Estimates, from a fitted model

For each compound: ML-estimated bulk modulus B [GPa]; ML-estimated volume per atom [Å³]
I6F6, 11.7 25.2
Co2Fe(PO4)2·2H2O, 75 9.74
V12Si3Ge2Se26S2, 64 20.6
Bi3Fe2BO12, 109 12.57
La0.02Ga1.98O3, 184 10.45
Ca2Ti2Fe2O9, 144 11.68
Mn3N7 (Im-3m), 70 12.20
Rb0.98Na0.02H, 10.3 27.4
RhTe0.97Yb0.03, 121 19.37
Ag0.2Ti0.8Be12, 123 8.80
B4CuDy2O10, 160 9.57
GaNi2S4, 93 16.52
Mg0.15Cd0.85, 48.5 21.5
Mg0.962Al0.098Si0.752Ge0.188O2.989, 152 10.37
Ni2N, 203 9.53
Si3Bi2O9, 56 13.80
DyCdNi4, 137 14.46
Al3C, 116 13.40
Ta2RuN, 304 13.19
ScVTe4, 32.2 26.9
SiTe3, 17.5 32.7
SrMg2Al2N4, 129 12.31
Li0.1Co0.9O, 173 9.53
LaN2 (P6222), 121 14.45